Learned estimates of DFT results for possibly hypothetical materials (not calculations)

We ran ML-DFT (r2SCAN) on Sr7CaPt2O12 in R32, no. 155 and found that its electronic dielectric constant is 4.2. When NaAgMoF8 in P1, no. 1 is calculated with ML-hybrid DFT (HSE06), the electronic dielectric constant is 2.5. We ran ML-DFT (r2SCAN) on AsP2 in Pna21, no. 33 and found that its electronic dielectric constant is 10. When CsAg3F6 in P1 is calculated with ML-DFT (r2SCAN), the electronic dielectric constant is 5.6. We ran ML-hybrid DFT (HSE06) on RbUO2(AsO4) in C2/c, no. 15 and found that its electronic dielectric constant is 2.8. When La2SnO5 in Pna21, no. 33 is calculated with ML-hybrid DFT (HSE06), the electronic dielectric constant is 3.9. We ran ML-hybrid DFT (HSE06) on Li4PbPtO6 in C2, no. 5 and found that its electronic dielectric constant is 4.5. When FeIn(BO3)2 in R-3 is calculated with ML-r2SCAN+U and HSE06, the electronic dielectric constant is 3.8. When BaSc2Te2Se2 in P3 is calculated with ML-hybrid DFT (HSE06), the electronic dielectric constant is 7.5. We ran ML-DFT (r2SCAN) on AgSb3S5 in P-1 and found that its electronic dielectric constant is 10. We ran ML-DFT (r2SCAN) on PbWSe4 in Cc, no. 9 and found that its ε_elec from r2SCAN is 10. We ran ML-r2SCAN+U and HSE06 on Ba5YTi18In3O41 in P-1 and found that its electronic dielectric constant is 4.6. We ran ML-hybrid DFT (HSE06) on Cu2HAsO4 in P3112, no. 151 and found that its electronic dielectric constant is 3.5. When LiSbS3 in C2/m is calculated with ML-hybrid DFT (HSE06), the electronic dielectric constant is 6.6. When double perovskite Ca2FeTaO6 is calculated with ML-r2SCAN+U and HSE06, the electronic dielectric constant is 4.5. When Li3Nb3SeO12 in P1, no. 1 is calculated with ML-DFT (r2SCAN), the ε_elec from r2SCAN is 4.9.